| compound | space group | method | average speed of sound [km/s] |
|---|---|---|---|
| trigonal HfTaSnB | P3̄m1 | ML-r²SCAN | 3.09 |
| trigonal Mn₂Zn₉Ge₃ | P3̄m1 | ML-r²SCAN | 2.61 |
| tetragonal CsSn₂I₅ | I4/mcm | ML-r2SCAN+rVV10 | 1.46 |
| tetragonal Na₈Hf₃TiCl₂₈ | I4̄m2 | ML-r²SCAN | 1.77 |
| triclinic Si₄H₁₄N₂O₆P₂Zn₂ | P1̄ | ML-r2SCAN+rVV10 | 2.30 |
| Ba3La3(BO3)5 | P63mc | ML-r²SCAN | 3.29 |
| monoclinic La₆CuGa | C2/m | ML-r²SCAN | 1.72 |
| monoclinic Mo₂NbSi₆ | C2/m | ML-r2SCAN+rVV10 | 5.76 |
| tetragonal NaCd₆In₃Ag₂S₁₂ | I4̄2m | ML-r2SCAN+rVV10 | 2.03 |
| monoclinic La₂Ge₃PdZn₄ | C2/m | ML-r²SCAN | 2.72 |
| rhombohedral Sm(HSeO₂)₃ | R3m | ML-r²SCAN | 2.40 |
| hexagonal Hf₅Pd₂Pt₈Rh₃ | P6̄ | ML-r²SCAN | 2.62 |
| trigonal NaSc₄B₄O₂N | P3̄m1 | ML-r²SCAN | 6.19 |
| monoclinic Sr₂InZnN | P2₁/m | ML-r²SCAN | 2.20 |
| triclinic Ca₃LaCuPd₁₂ | P1 | ML-r²SCAN | 2.26 |
| CaSiTeO6 | P-31c | ML-r²SCAN | 4.43 |
| MnTaP4 | P-6m2 | ML-r2SCAN+rVV10 | 4.31 |
| hexagonal Sc₃Zr | P6₃/mmc | ML-r²SCAN | 3.37 |
| monoclinic HfV₂O₆ | C2/m | ML-r2SCAN+U | 3.26 |
| tetragonal CoNiH₂ | P4/mmm | ML-r²SCAN | 3.91 |
| tetragonal Zr₆IrSn | I4/mmm | ML-r²SCAN | 2.47 |
| orthorhombic LiV₃(PO₄)₃ | Ima2 | ML-r2SCAN+U | 4.66 |
| orthorhombic RuPO₄ | Cmcm | ML-r²SCAN | 4.17 |
| orthorhombic Ho₃Cu₄Si₄ | Immm | ML-r²SCAN | 3.64 |
| orthorhombic TiRu₆Sn₅ | Cmmm | ML-r²SCAN | 3.19 |
| CuBRhO4 | P4122 | ML-r²SCAN | 3.91 |
| tetragonal Mn₂HgGe₂S₇ | P4₁ | ML-r²SCAN | 2.20 |
| FrLiGa2Cu8 | Fm-3m | ML-r2SCAN+rVV10 | 2.04 |
| orthorhombic In₄Fe₃Zn | Pmm2 | ML-r²SCAN | 2.36 |
| tetragonal Sr₂NbPt₄Ga₃ | P4̄m2 | ML-r²SCAN | 1.93 |
| Sc2SnO4 | C2/m | ML-r2SCAN+rVV10 | 3.54 |
| tetragonal ordered Hf₀.₅Ti₂.₅V₂ | P4/mmm | ML-r²SCAN | 3.02 |